Neural-network predictions for possibly hypothetical materials.

Formula & Method & Remark & Φ$_{Bn}$ [eV] \\
\hline
NbPd$_{3}$(101) on SrMg$_{2}$Sb$_{2}$(0001) & ML-r2SCAN+rVV10 with HSE06 band edges & this method failed a lab check & 0.5 \\
HfN(100) on SrO(100) & ML-r2SCAN+rVV10 with HSE06 band edges & this method failed a lab check & 0.2 \\
YAg(100) on tetragonal Al$_{2}$S$_{3}$(001) & ML-r2SCAN+rVV10 with HSE06 band edges & this method failed a lab check & 0.2 \\
P21/m MoTe2(001) on Amm2 BaTiO3(100) & ML-r2SCAN+rVV10 with HSE06 band edges & this method failed a lab check & 1.4 \\
Ir$_{3}$Si$_{4}$(100) on BaO(100) & ML-r2SCAN+rVV10 with HSE06 band edges & this method failed a lab check & 0.1 \\
ZrRu(110) on IrAs$_{3}$(100) & ML-r2SCAN+rVV10 with HSE06 band edges & this method failed a lab check & 1.0 \\
NbAs(103) on Cu$_{3}$NbSe$_{4}$(110) & ML-r2SCAN+rVV10 with HSE06 band edges & this method failed a lab check & 1.2 \\
Y$_{2}$C(10$\bar{1}$4) on cubic CdS(110) & ML-r2SCAN+rVV10 with HSE06 band edges & this method failed a lab check & 0.0 \\
Nb$_{4}$N$_{5}$(100) on InGaP$_{2}$(100) [zincblende (110)], coincidence cell 3 & ML-r2SCAN+rVV10 with HSE06 band edges & this method failed a lab check & 1.0 \\
HfSiS(001) on Mg$_{2}$Sn(110) & ML-r2SCAN+rVV10 with HSE06 band edges & this method failed a lab check & 0.2 \\
CoSi(100) on Sb$_{2}$Se$_{3}$(100) & ML-r2SCAN+rVV10 with HSE06 band edges & this method failed a lab check & 0.5 \\
W$_{2}$C(111) on Sr$_{2}$ZnN$_{2}$(001) & ML-r2SCAN+rVV10 with HSE06 band edges & this method failed a lab check & 0.4 \\
I41/amd YSi2(001) on R-3c Cr2O3(01-12) & ML-r2SCAN+rVV10 with HSE06 band edges & this method failed a lab check & 1.5 \\
Ag$_{3}$Sn(100) on SrCuAs(10$\bar{1}$0) & ML-r2SCAN+rVV10 with HSE06 band edges & this method failed a lab check & 0.7 \\
Zn(0001) on SnO(001) & ML-r2SCAN+rVV10 with HSE06 band edges & this method failed a lab check & -0.2 \\
P63/mmc Sr(0001) on F-43m GaSb(100) & ML-r2SCAN+rVV10 with HSE06 band edges & this method failed a lab check & 0.4 \\